Properties predicted by machine learning for real and hypothetical materials (not calculations)

formula, space group, functional, static dielectric constant
FrLa2CuS4, Cmcm, ML-r2SCAN, 14
Rb2AgVS4, Fddd, ML-r2SCAN and r2SCAN+rVV10, 7
SrCaTe2O7, Ama2, ML-r2SCAN, 15
CaInF5, C2/c, ML-r2SCAN and HSE06, 6.5
BaHf(AsO4)2, C2/m, ML-r2SCAN, 13
MgCu2F6, C2/m, ML-r2SCAN and HSE06, 5.9
KHF2, I4/mcm, ML-r2SCAN, 6.2
MgS2O7, P3112, ML-r2SCAN, 4.7
Sr3Zr2O7, I4/mmm, ML-r2SCAN, 60
Be2AlO2N, R3m, ML-r2SCAN, 9
Li2YLuMg2N4, P-1, ML-r2SCANh, 22
Sr2MoO4(SO3), Pbcn, ML-r2SCAN, 9
InGe3N5, P21/c, ML-r2SCAN, 13
Ca6Lu2Nb4O19, R-3m, ML-r2SCAN, 60
Ba4CaMo3O12, Pbcn, "ML-r2SCAN+U, with HSE06's ε∞", 28
BaAl2Te4, P2/m, ML-r2SCAN and r2SCAN+rVV10, 10